Estimates, from a fitted model

# ML-estimated energy of formation [eV/atom]; ML-estimated thermal conductivity [W/m·K]
I4/mcm RbBrF4 -1.68 0.71
HoAgBr4 -1.61 0.50
O8S2Ti -1.90 3.0
TiCa2 0.05 24
HfPd5 -0.58 32
CsO3 -0.68 0.8
Cr3Gd 0.05 6.8
In4O7Rb2 -1.85 3.7
CaHfO5Si -3.56 3.7
CaGd2 -0.04 11
Nd0.8Ho0.2B6 -0.48 55
Gd0.7Ce0.3SrO2.968 -3.46 2.6
TaI5 -0.47 0.69
CoMo2 0.01 19
C2Cs2S4 -0.62 1.1
HfPd2 -0.82 20
BaCl3 -2.21 0.9
Ba2NI -1.33 1.1
CaSb -1.03 2.1
TmNiGe3 -0.58 20
Cl4IrO21P3Sn -0.96 2.4
Cd54Cu17 -0.02 90
Br4S -0.13 1.0
GeW2 0.05 10